Properties predicted by machine learning for materials that may not exist (not simulated directly)

melt-quenched amorphous AlCaNbBOx (Al:Ca:Nb:B = 54:23:18:5)
functional: ML-r²SCAN+rVV10
remark: a learned potential made the glass
Young's modulus: 98 GPa

amorphous As10Ge19Se64S7
functional: ML-r²SCAN+rVV10
remark: a learned potential made the glass
Young's modulus: 13.4 GPa

melt-quenched amorphous Sb–Te–Se (7 at.% Sb, 86 at.% Te and 7 at.% Se)
functional: ML-r²SCAN+rVV10
remark: a learned potential made the glass
Young's modulus: 19.3 GPa

amorphous Si58H42 at 1.983 g/cm³
functional: ML-r²SCAN+rVV10
remark: a learned potential made the glass
Young's modulus: 66 GPa